Surrogate-model predictions

| Compound | Case | Theory | Pairing energy (positive if bound) for P$_{O}$ (q = +5) + O$_{i}$ (q = 0) -> (P$_{O}$–O$_{i}$) (q = +5) [eV] |
|---|---|---|---|
| monoclinic hafnium dioxide | P dopant on an O site neighboring a native O interstitial | ML-estimated HSE06 | 3.9 |